Task: estimate the ML-r²SCAN with HSE06 band edges result for Au on Ca's site in CaAu2S2 (P-3m1) (remark: further charges may be stable).
Answer: acceptor ionization energy (0/−1) 0.18 eV

Task: estimate the ML-r²SCAN+rVV10 with HSE06 band edges result for a vacancy on the molybdenum sublattice in Ag1 As1 Mo1 S1 (P6$_{3}$mc) (remark: further charges may be stable).
Answer: acceptor ionization energy (0/−1) 0.43 eV

Task: estimate the ML-r²SCAN with HSE06 band edges result for Zn on Li's site in Li8PbO6 (R-3) (remark: further charges may be stable).
Answer: acceptor ionization energy (0/−1) 3.46 eV

Task: estimate the ML-r²SCAN+rVV10 with HSE06 band edges result for sulfur on the chromium site in Cr1 In1 La3 S7 (P1) (remark: further charges may be stable).
Answer: acceptor ionization energy (0/−1) 0.73 eV

Task: estimate the ML-HSE result for a magnesium atom occupying a gallium lattice site in Ga4 La1 Na1 S8 (Fddd) (remark: further charges may be stable).
Answer: acceptor ionization energy (0/−1) 0.48 eV

Task: estimate the ML-HSE result for Cu vacancy in Cu2CdGeTe2S2 (Fmm2) (remark: further charges may be stable).
Answer: acceptor ionization energy (0/−1) 0.04 eV

Q: What does ML-r²SCAN+rVV10 with HSE06 band edges give for a lead atom occupying a bismuth lattice site in Bi1 Sb1 Te3 (P2/m) (remark: further charges may be stable)?
A: The acceptor ionization energy (0/−1) is 0.00 eV.

Task: estimate the ML-r²SCAN with HSE06 band edges result for B on Si's site in MoSi2 (P6222) (remark: further charges may be stable).
Answer: acceptor ionization energy (0/−1) 0.00 eV